Machine-learning estimates, not calculations

We ran ML-HSE06 on Li occupying one Ga site in the first coordination shell of a single Cu interstitial in wurtzite GaN in P63mc (remark: shallow levels aren't counted) and found that its thermodynamic charge transition level (0/-1) from the valence band is 1.78 eV.

When Si replacing a Hf atom next to an extra, interstitial F atom in HfO2 in Pca21 is calculated with ML-estimated HSE06 (remark: shallow levels aren't counted), the -1/-3 level, VBM-referenced is 5.24 eV.

When niobium replacing a silicon atom next to an oxygen interstitial in alpha-quartz SiO2 in P3221 is calculated with ML-HSE06 (remark: shallow levels aren't counted), the transition level above valence band (+1/0) is 2.18 eV.

We ran ML-predicted HSE06 on Li on Y's site next to Mg on Y's site in bixbyite Y2O3 (remark: shallow levels aren't counted) and found that its transition level above valence band (-2/-3) is 1.85 eV.

We ran estimated HSE06 on the nearest-neighbour pair of the Ga vacancy and Cu substituting for Ga in monoclinic Ga2O3 (remark: shallow levels aren't counted) and found that its transition level above valence band (0/-1) is 1.65 eV.

We ran estimated HSE06 on a complex of one Lu atom in place of a host La atom and one F atom in an interstitial position at nearest-neighbour separation in rhombohedral LaAlO3 (remark: shallow levels aren't counted) and found that its transition level above valence band (+2/+1) is 0.14 eV.

When a nearest-neighbor pair of substitutional tungsten on the zirconium sublattice and magnesium on the zirconium site in baddeleyite (ZrO2) is calculated with estimated HSE06 (remark: shallow levels aren't counted), the ε(0/-1) − E_V is 3.4 eV.

We ran surrogate HSE06 on N on the O sublattice directly beside the Hf_Ti substitutional defect in tetragonal SrTiO3 in I4/mcm (remark: shallow levels aren't counted) and found that its +7/+5 thermodynamic level (from VBM) is 0.56 eV.